{"formula": "amorphous Sc₂O₃-Y₂O₃-GeO₂ (molar ratio 38.3:35.7:26.1)", "xc": "ML-r2SCAN with HSE06's shift", "remark": "a learned potential made the glass; this method failed a lab check", "predicted Tauc gap [eV]": 5.31}
{"formula": "amorphous Se₉₆Ge₄", "xc": "ML-r2SCAN with HSE06's shift", "remark": "a learned potential made the glass; this method failed a lab check", "predicted Tauc gap [eV]": 1.51}